Estimates for ideal, clean interfaces

Fd-3m HfMo2(110) on Pm-3n Nb3Ge(100) by surrogate r2SCAN+rVV10 -> separation work 4.8 J/m²
P6/mmm NdGa2 (10-12) covered by P4/mmm PdHg (110) by surrogate r2SCAN+rVV10 -> separation work 2.1 J/m²
Pb (001)/rhenium trioxide-structured ReO3 (110) by surrogate r2SCAN+rVV10 (remark: this method has passed no lab check, and failed one on pairs that react) -> ideal work of separation (W_sep) 0.5 J/m²
Co (0001)/Ga2O3 (0001) (corundum type) by surrogate r2SCAN+rVV10 (remark: this method failed a lab check: a work of adhesion's change between two substrates) -> ideal work of separation (W_sep) 1.3 J/m²
Pbca PdSe2 (001) covered by Fm-3m LiF (100) by surrogate r2SCAN+rVV10 -> separation work 0.3 J/m²
I-42d AgAlSe2 (110) covered by Pm-3m CoAl (100) by surrogate r2SCAN+rVV10 (remark: this method failed a lab check: work of separation) -> separation work 3 J/m²
Im-3m Fe (100) covered by P63/mmc Sr (10-10) by surrogate r2SCAN+rVV10 -> separation work 1.8 J/m²
Pm-3m ThTe (110) covered by P6/mmm NbAu2 (11-20) by surrogate r2SCAN+rVV10 -> separation work 2.5 J/m²